Neural-network predictions for real and hypothetical materials (not simulated directly)

Calculations on LiV₁₄CuPbO₃₆ (P1̄) with ML-r2SCAN+U yield an estimated band-gap energy of 0.34 eV.
Calculations on KZnZrTeS₂ (Cmcm) with ML-DFT (r2SCAN) yield an estimated band-gap energy of 0.00 eV.
Calculations on RbUTeS (R3m) with ML-r2SCAN+rVV10 yield an estimated band-gap energy of 0.14 eV.
Calculations on Hf₂Zr₅Ti₂Ni₅ (Ama2) with ML-DFT (r2SCAN) yield an estimated band-gap energy of 0.00 eV.
With ML-optB86b-vdW, we obtain for KNaCaNbAs₃ (Pnma) an estimated band-gap energy of 0.65 eV.
With ML-r2SCAN+rVV10, we obtain for Sc₇MnH₁₂ (R3̄) an estimated band-gap energy of 0.00 eV.
With ML-DFT (r2SCAN), we obtain for RhGeTe (P2₁/c) an estimated band-gap energy of 0.44 eV.
With ML-DFT (PBEsol), we obtain for CaTb₂PdO₅ (Pnma) (remark: 4f levels left out) an estimated band-gap energy of 1.58 eV.
Calculations on LaCu5Sn (P63/mmc) with ML-DFT (r2SCAN) yield an estimated band-gap energy of 0.00 eV.
Calculations on AlHf₂Ti₂TaN₆ (P6̄m2) with ML-DFT (r2SCAN) yield an estimated band-gap energy of 0.00 eV.
Calculations on CsKNbAgSn₂S₁₆ (Fdd2) with ML-r2SCAN+rVV10 yield an estimated band-gap energy of 1.60 eV.
With ML-r2SCAN+rVV10, we obtain for Cs₄MgP₂S₈ (P1̄) an estimated band-gap energy of 2.94 eV.
With ML-r2SCAN+U, we obtain for Sr₄ZnNb₃Te₁₂ (Im3̄m) an estimated band-gap energy of 0.00 eV.
With ML-DFT (r2SCAN), we obtain for Sc₂CoZnC (P4/mmm) an estimated band-gap energy of 0.00 eV.
Calculations on Cu₄Pb₂Sb (P6₃/mcm) with ML-DFT (r2SCAN) yield an estimated band-gap energy of 0.00 eV.
With ML-DFT (r2SCAN), we obtain for Ba₃GaN₃ (C2/m) an estimated band-gap energy of 1.24 eV.